ML-r²SCAN predicts that Mg4IrAu3O5 (space group I-42m) has an energy of formation of -1.66 eV/atom.
ML-r²SCAN predicts that Ca3LaIn2Si2Ir (space group P2/m) has an energy of formation of -0.65 eV/atom.